| formula | method | unrelaxed work of separation W_sep [J/m²] |
|---|---|---|
| ML ZrS₂/NiSi₂ (111) | ML-r²SCAN+rVV10 | 0.72 |
| ML GeSe/Bi (011̄2) | ML-r²SCAN+rVV10 | 0.44 |
| ML MoS₂/Rh (100) | ML-r²SCAN+rVV10 | 1.91 |
| ML antimonene/TiSe₂ | ML-r²SCAN+rVV10 | 0.26 |
| ML BiOI/Ti (101̄0) | ML-r²SCAN+rVV10 | 1.42 |
| ML SnS/TiN (110) | ML-r²SCAN+rVV10 | 3.32 |
| ML GaS/NiSi₂ (110) | ML-r²SCAN+rVV10 | 0.31 |
| ML PdS₂/Pt (100) | ML-r²SCAN+rVV10 | 1.92 |